Li14MgAu [Amm2], (010) surface / an ML model of the study of adsorption in HSE06 (starting from r2SCAN's structures) / DFT-HSE06 adsorption energy of atomic hydrogen: -0.7 eV
Ag2SO4(011)/Ag3PS4(100) heterointerface / ML-r2SCAN+rVV10 with HSE06 band edges / ΔE_v (film relative to the substrate): -0.6 eV
Nb3B4(001) on SrAs(10-10) / ML-r2SCAN+rVV10 (remark: this method failed a lab check) / ideal work of separation: 2.2 J m⁻²
ScNiCr3 [Cmmm], (131) surface / ML-RPBE / DFT-RPBE adsorption energy E_ads of H: -0.8 eV
W2B deposited on c-BN(110) / ML-r2SCAN / γ_int: 4.5 J m⁻²
SrBi3Ru4O14 [C2] / ML-r2SCAN / Drude plasma energy ħΩ_p: 1.4 eV
Ru(11-20)/ML Bi2Se3 / ML-r2SCAN+rVV10 / unrelaxed separation energy per unit area: 5.0 J m⁻²
amorphous Sb8Ge12S80 / ML-r2SCAN+D3 (remark: a learned potential made the glass) / energy of formation per atom: -0.1 eV atom⁻¹